Approximate values from a learned model.

ML-r2SCAN gives melt-quenched amorphous Sn<sub>0.62</sub>Zr<sub>0.2</sub>Al<sub>0.18</sub>O<sub>x</sub> (remark: a learned potential made the glass) a static k value of 15.0.
ML-r2SCAN predicts that melt-quenched amorphous Hf-Si-Lu-O-N (cation ratio Hf:Si:Lu = 55:31:14, N/(N+O) = 0.11) (remark: a learned potential made the glass) has a static k value of 13.7.
ML-r2SCAN gives amorphous Ti68Hf32 oxynitride with 50% N (remark: a learned potential made the glass) a static k value of 32.4.
ML-r2SCAN predicts that melt-quenched amorphous Ge–Sb–Te–S (22 at.% Ge, 12 at.% Sb, 34 at.% Te and 32 at.% S) (remark: a learned potential made the glass) has a static k value of 17.5.